Output of a DFT surrogate (not first-principles results)

Ta3NbCu2Ir6Au20 in I4/mmm
functional: ML-r²SCAN
imaginary part of the interband dielectric function at 1.5 eV: 33.7

La12Sc2InOs2Ru in C2/m
functional: ML-r²SCAN
imaginary part of the interband dielectric function at 1.5 eV: 26.6

MnSr2Ge3 in Pmm2
functional: ML-r²SCAN
imaginary part of the interband dielectric function at 1.5 eV: 10.9

Mg2Ir5GaSi2 in P4/mbm
functional: ML-r²SCAN
imaginary part of the interband dielectric function at 1.5 eV: 19.7

LaPt5Au7 in Imm2
functional: ML-r²SCAN
imaginary part of the interband dielectric function at 1.5 eV: 25.4

Au5Mg2Al4 in C2/m
functional: ML-r²SCAN
imaginary part of the interband dielectric function at 1.5 eV: 29.4

LaInTe in I4/m
functional: ML-r2SCAN+rVV10
imaginary part of the interband dielectric function at 1.5 eV: 14.2

MoRh2Zn in P4/mmm
functional: ML-r²SCAN
imaginary part of the interband dielectric function at 1.5 eV: 36.9